Calculated results with some random noise added

AlN, substitutional Ca impurity at the Al site next to a substitutional Ga impurity at the Al site (CaAl–GaAl) by approximate HSE06 -> (+/0) thermodynamic transition level above the valence band edge 0.39 eV